# Learned estimates of DFT results for real and hypothetical materials (not simulated directly)

Compound	Symmetry	Method	Cohesive energy with spin-orbit coupling [eV/atom]
YbMgMo	Pnma	ML-r2SCAN	3.1
Pd2Ti3Hf	Pmc21	ML-r2SCAN	5.1
TaBi2LaO7	Imma	ML-r2SCAN	5.5
CdBi2O4	P21/c	ML-r2SCAN+rVV10	3.6
ZnMo2O6	P321	ML-r2SCAN	5.3
GdCaBa2Te4	P2/m	ML-r2SCAN+rVV10	4.4
PbRuMg2YbO8	P-1	ML-r2SCAN	4.9
Sc4TePt10Se	Pbam	ML-r2SCAN	5.5
MnGaI3	P21/m	ML-r2SCAN+rVV10	2.6
Mn4AsSe3	Cmmm	ML-r2SCAN	3.6
Sc2FeNiZr2	I-42d	ML-r2SCAN	4.8
Au8Pd3Al4K	I4/mmm	ML-r2SCAN	4.0
Rh7Ru7In34Zr5Y15	P-4m2	ML-r2SCAN	4.2
Pt4Ti3Sb4	I-42m	ML-r2SCAN	4.9
RhIr2Cd9	P4/m	ML-r2SCAN	2.4
Zn3Mg9Te2Se4S6	Cmm2	ML-r2SCAN	3.5
Pt9ScSb2	I4mm	ML-r2SCAN	5.1
AuPtSr	Pnma	ML-r2SCAN	4.2
Si7Ga3	P63mc	ML-r2SCAN	4.0
Bi2Rh2Y	C2/m	ML-r2SCAN	4.1
Ba2Ca6RhIr	Fm-3m	ML-r2SCAN	3.0
NiMnMg4La16	R-3m	ML-r2SCAN	3.5
Sn3In3Cd2Y3Li4Ge5	P1	ML-r2SCAN	3.2
Pd3Zn5	Cmmm	ML-r2SCAN	2.9